# Approximate values from a learned model (not calculations)

When the (010) surface of HfTi2O6 (space group Cm) (from the bulk band edges) is calculated with ML-HSE06, the E_vac − E_VBM is 8.05 eV.
We ran ML-r2SCAN on orthorhombic Pd2CdRa2O5 (101) (space group No. 19) (from the bulk band edges) and found that its E_vac − E_VBM is 3.39 eV.
We ran ML-HSE06 on monoclinic Ni2Te3O8 (100) (space group No. 15) (from the bulk band edges) and found that its E_vac − E_VBM is 6.35 eV.
We ran ML-r2SCAN on the (10-12) surface of MgAl12O19 (space group P63/mmc) (from the bulk band edges) and found that its E_vac − E_VBM is 6.64 eV.
We ran ML-r2SCAN on orthorhombic BiSbO3 (100) (space group No. 33) (from the bulk band edges) and found that its E_vac − E_VBM is 5.55 eV.
When the (001) surface of PrGd3S6 (space group P21/m) (from the bulk band edges) is calculated with ML-HSE06 (remark: 4f levels left out), the E_vac − E_VBM is 5.56 eV.
When triclinic BeCs5IO7 (001) (space group No. 2) (from the bulk band edges) is calculated with ML-r2SCAN, the E_vac − E_VBM is 2.71 eV.
When hexagonal Zn2Sr2Sb2O (11-24) (space group No. 194) (from the bulk band edges) is calculated with ML-r2SCAN, the E_vac − E_VBM is 3.76 eV.
When triclinic PuK2Cl6 (010) (space group No. 2) (from the bulk band edges) is calculated with ML-HSE06, the E_vac − E_VBM is 7.44 eV.
When orthorhombic BaSi2O5 (001) (space group No. 64) (from the bulk band edges) is calculated with ML-r2SCAN, the E_vac − E_VBM is 4.84 eV.
When tetragonal LuOCl (001) (space group No. 129) (from the bulk band edges) is calculated with ML-r²SCAN+rVV10, the E_vac − E_VBM is 7.84 eV.
When rhombohedral ScMgLiTeSe2 (11-20) (space group No. 160) (from the bulk band edges) is calculated with ML-r²SCAN+rVV10, the E_vac − E_VBM is 4.99 eV.
We ran ML-r2SCAN on half-Heusler RhThSb (110) (from the bulk band edges) and found that its E_vac − E_VBM is 3.78 eV.
We ran ML-r2SCAN on the (100) surface of Mg4AlNbO8 (space group P21/c) (from the bulk band edges) and found that its E_vac − E_VBM is 6.05 eV.
We ran ML-HSE06 on triclinic InZn2O4 (011) (space group No. 2) (from the bulk band edges) and found that its E_vac − E_VBM is 7.04 eV.
We ran ML-r2SCAN on cubic MgF2 (111) (space group No. 225) (from the bulk band edges) and found that its E_vac − E_VBM is 9.63 eV.
We ran ML-HSE06 on monoclinic NaGaPO4F (11-1) (space group No. 15) (from the bulk band edges) and found that its E_vac − E_VBM is 8.78 eV.
When rhombohedral ScGeSe3 (10-10) (space group No. 148) (from the bulk band edges) is calculated with ML-HSE06, the E_vac − E_VBM is 6.25 eV.
We ran ML-r²SCAN+rVV10 on the (021) surface of TeSe2 (space group C2/m) (from the bulk band edges) and found that its E_vac − E_VBM is 5.13 eV.
We ran ML-r2SCAN on rhombohedral Ba2Na2O3 (10-14) (space group No. 166) (from the bulk band edges) and found that its E_vac − E_VBM is 3.21 eV.
We ran ML-r2SCAN on monoclinic HfMgO4 (010) (space group No. 13) (from the bulk band edges) and found that its E_vac − E_VBM is 6.55 eV.
When the (010) surface of Sb2O2S (space group Pnnm) (from the bulk band edges) is calculated with ML-r2SCAN, the E_vac − E_VBM is 5.72 eV.
When monoclinic CoZnF4 (010) (space group No. 15) (from the bulk band edges) is calculated with ML-HSE06, the E_vac − E_VBM is 7.99 eV.
When monoclinic ZnHgP2O7 (130) (space group No. 5) (from the bulk band edges) is calculated with ML-r2SCAN, the E_vac − E_VBM is 7.87 eV.
When the (10-1) surface of Ba2As2TeO9 (space group P-1) (from the bulk band edges) is calculated with ML-r2SCAN, the E_vac − E_VBM is 6.19 eV.
When orthorhombic ordered Ga0.875In0.125Sb (121) (space group No. 49) (from the bulk band edges) is calculated with ML-r²SCAN+rVV10, the E_vac − E_VBM is 4.59 eV.
When orthorhombic CaY2BaO5 (001) (space group No. 62) (from the bulk band edges) is calculated with ML-r2SCAN, the E_vac − E_VBM is 4.59 eV.
We ran ML-r²SCAN+rVV10 on the (100) surface of C7H6AsNaO3S2 (space group P212121) (from the bulk band edges) and found that its E_vac − E_VBM is 5.41 eV.
We ran ML-r2SCAN on trigonal Hg3Cd9Se4S8 (0001) (space group No. 143) (from the bulk band edges) and found that its E_vac − E_VBM is 5.98 eV.
We ran ML-HSE06 on monoclinic MoCaF5 (11-2) (space group No. 15) (from the bulk band edges) and found that its E_vac − E_VBM is 6.35 eV.
We ran ML-r²SCAN+U on the (211) surface of CaTiO3 (space group Pm-3m) (from the bulk band edges) and found that its E_vac − E_VBM is 6.65 eV.
We ran ML-HSE06 on cubic ordered Cd0.25Zn0.75S (111) (space group No. 215) (from the bulk band edges) and found that its E_vac − E_VBM is 6.59 eV.